Approximate values: calculated results with some random noise added.

Based on approximate HSE06, the binding energy (positive if bound) for neutral pair from neutral constituents for a C–C defect pair (C_N–C_N) in sinoite (Si2N2O) is estimated at 0.30 eV.
The binding energy (positive if bound) for neutral pair from neutral constituents that approximate HSE06 assigns to a C–N defect pair (C_Ga–N_i) in wurtzite GaN is 4.10 eV.
Next is a Ca–Ca defect pair (Ca_Al–Ca_Al) in wurtzite AlN (P63mc), where approximate HSE06 puts the binding energy (positive if bound) for neutral pair from neutral constituents at about 0.11 eV.
Question: For a P–S defect pair (P_In–S_P) in zincblende InP (F-43m), what is the binding energy (positive if bound) for neutral pair from neutral constituents in approximate HSE06? Answer: about 1.08 eV.
